Surrogate-model predictions

1. hexagonal La2O3, C_La-N_O complex: surrogate HSE06 (remark: shallow levels aren't counted) (+8/+6) level measured from the valence band maximum 0.41 eV
2. baddeleyite (ZrO2), vacancy of O next to interstitial K: estimated HSE06 binding energy (positive if they attract) (v_O(+2) + K_i(+1) → v_O–K_i(+3)) 0.03 eV
3. 3C-SiC, Ge_C-Li_i complex: surrogate HSE06 pair binding energy (Ge_C(0) + Li_i(+1) → Ge_C–Li_i(+1)) 0.3 eV
4. monoclinic HfO2, Si_O-N_i complex: estimated HSE06 complex binding energy, Si_O(+4) + N_i(-1) → Si_O–N_i(+3) 3.99 eV
5. crystalline InGaZnO4, with Ga and Zn ordered in rows, interstitial Mn beside substitutional Cd on the Zn sublattice: ML-predicted HSE06 binding energy of the neutral pair 0.19 eV
6. bixbyite Sc2O3, I_O-Sb_Sc complex: estimated HSE06 (remark: shallow levels aren't counted) E(+5/+3) − E_VBM 0.07 eV
7. wurtzite GaN (P63mc), Ca on Ga's site next to Na on Ga's site: estimated HSE06 fixed-charge binding energy (q = -3) -0.97 eV
8. zinc-blende ZnS, C_S-Sc_Zn pair: ML-predicted HSE06 pair binding energy at total charge -1 1.49 eV
9. rutile GeO2 (P42/mnm), Ni interstitial and one Ca atom in place of a host Ge atom side by side: ML-predicted HSE06 (remark: shallow levels aren't counted) +2/+1 charge-state transition energy above the VBM 0.23 eV
10. Y3Al5O12, As(i) in the +3 charge state, garnet: surrogate r2SCAN rate-limiting migration barrier 1.31 eV
11. wurtzite AlN (P63mc), complex of the Mn_Al substitutional defect and the C_N substitutional defect at nearest-neighbour separation: estimated HSE06 charge-neutral pair binding energy 1.32 eV
12. bulk 2H-WSe2, 1NN complex of one P atom in place of a host Se atom with substitutional Sn on the W site: estimated HSE06 (remark: shallow levels aren't counted) (-1/-2) level measured from the valence band maximum 0.85 eV